ML estimates for real and hypothetical materials (not simulated directly)

We ran ML-r²SCAN+rVV10 on CsPbCuS2 (Pbcm, #57) (remark: without LO-TO splitting) and found that its highest phonon wavenumber at q = 0 (without LO–TO splitting) is 314 cm^-1.
We ran ML-HSE on TlPrTe4 (P4/nbm, #125) (remark: 4f levels left out) and found that its predicted bandgap is 0.59 eV.
When melt-quenched amorphous titanium niobium germanium oxide (Ti0.5Nb0.29Ge0.21O2.145) is calculated with ML-r²SCAN+rVV10 (remark: a learned potential made the glass), the gravimetric density is 4.10 g cm⁻³.
We ran ML-r²SCAN on CaSiTeO6 (P-31c, #163) (T = 300 K) and found that its lattice thermal conductivity κl in the absence of isotopic disorder is 13.8 W m-1 K-1.